Machine-learning estimates (not calculations):

[ML-r²SCAN+SOC] KCu2SbBr6 (space group R-3): r2SCAN gap with SOC = 1.89 eV
[ML-r²SCAN+SOC] barium cadmium telluride BaCd₂Te₃ (space group #31): r2SCAN gap with SOC = 1.34 eV